These calculated values have been blurred a little, so none is exact

## TiO2, +2 state of the Ru interstitial, rutile
approximate HSE06 results
remark: The test that the top is a first-order saddle didn't settle
migration barrier (along [0 0 1]): 2.55 eV